Approximate values from a learned model for possibly hypothetical materials (not calculations).

trigonal MoFe2Pt3 in P3m1 by ML-r2SCAN -> free-carrier plasma frequency 4.74 eV